cubic C(111) on PbTe(111) by ML-r2SCAN+rVV10 with HSE06 band edges => valence-band offset (C minus PbTe) -1.01 eV
AgAlTe<sub>2</sub>(110) on RbCl(100), lattice match 4 by ML-r2SCAN+rVV10 with HSE06 band edges => valence-band offset (AgAlTe<sub>2</sub> minus RbCl) 2.81 eV
KI(100) on BaSnO<sub>3</sub>(110) by ML-r2SCAN+rVV10 with HSE06 band edges => valence-band offset (KI minus BaSnO<sub>3</sub>) 1.06 eV
GeSe(001) on CuSbS<sub>2</sub>(001) by ML-r2SCAN+rVV10 with HSE06 band edges => valence-band offset (GeSe minus CuSbS<sub>2</sub>) 0.59 eV
SrS(100) on P(010) by ML-r2SCAN+rVV10 with HSE06 band edges => valence-band offset (SrS minus P) -0.85 eV
Ba<sub>3</sub>Nb<sub>2</sub>O<sub>8</sub>(0001) on Si<sub>2</sub>N<sub>2</sub>O(110) by ML-r2SCAN+rVV10 with HSE06 band edges => valence-band offset (Ba<sub>3</sub>Nb<sub>2</sub>O<sub>8</sub> minus Si<sub>2</sub>N<sub>2</sub>O) -1.32 eV
Pca21 ZrO2(100) on P-31m SrSb2O6(10-12) by ML-r2SCAN+rVV10 with HSE06 band edges => valence-band offset (ZrO<sub>2</sub> minus SrSb<sub>2</sub>O<sub>6</sub>) 0.58 eV
SiGe(110) on CdTe(110) by ML-r2SCAN+rVV10 with HSE06 band edges => valence-band offset (SiGe minus CdTe) 0.96 eV
AlInN<sub>2</sub>(010) [wurtzite (10-10)] on GaAs(110) by ML-r2SCAN+rVV10 with HSE06 band edges => valence-band offset (AlInN<sub>2</sub> minus GaAs) -1.46 eV
BaF<sub>2</sub>(111) on cubic HfO<sub>2</sub>(110), lattice match 2 by ML-r2SCAN+rVV10 with HSE06 band edges => valence-band offset (BaF<sub>2</sub> minus HfO<sub>2</sub>) -3.23 eV
InSb(111)A on TlAlF<sub>4</sub>(001) by ML-r2SCAN+rVV10 with HSE06 band edges => valence-band offset (InSb minus TlAlF<sub>4</sub>) 2.94 eV
Bi<sub>2</sub>GeTe<sub>4</sub>(0001) on Cu<sub>3</sub>TaS<sub>4</sub>(100) by ML-r2SCAN+rVV10 with HSE06 band edges => valence-band offset (Bi<sub>2</sub>GeTe<sub>4</sub> minus Cu<sub>3</sub>TaS<sub>4</sub>) 0.26 eV